These calculated values have been blurred a little, so none is exact

## α-Al2O3, carbon replacing an aluminum atom paired with a chlorine atom occupying an oxygen site
approximate HSE06 results
remark: a lower state of C_Al–Cl_O(+3) may be missing; C_Al–Cl_O can rearrange into a lower defect
binding energy (positive if they attract) (C_Al(+2) + Cl_O(+1) → C_Al–Cl_O(+3)): 0.89 eV

## HfZrO4 (space group Pc), La on Hf's site next to Sc on Hf's site, an ordered alloy
approximate HSE06 results
fixed-charge binding energy (q = -2): -0.27 eV

## 4H-SiC, Al on Si's site next to P on C's site
approximate HSE06 results
binding energy for Al_Si(-1) + P_C(+1) → Al_Si–P_C(0): 0.69 eV

## beta-Ga2O3, one Si atom in place of a host Ga atom with the S-on-O substitution as its nearest neighbour
approximate HSE06 results
remark: S_O–Si_Ga(+7) may not be converged; the host may rearrange around S_O–Si_Ga(+7); S_O(+4) may not be converged; the host may rearrange around S_O(+4)
binding energy of the complex formed via S_O(+4) + Si_Ga(+1) + 2 h⁺ → S_O–Si_Ga(+7): -1.11 eV